At the ML-r²SCAN level, Si(111) with a ZrB$_{12}$ overlayer, with Sb segregation shows a γ$_{int}$ of 1.38 J m⁻².

At the ML-r²SCAN level, ZnS(001) with a TaPt$_2$ overlayer shows a γ$_{int}$ of 1.50 J m⁻².

At the ML-r²SCAN level, HfIr3 on Si(111), with segregated Ca shows a γ$_{int}$ of -0.33 J m⁻².

At the ML-r²SCAN level, InAs(110) with a CoGa overlayer shows a γ$_{int}$ of 0.93 J m⁻².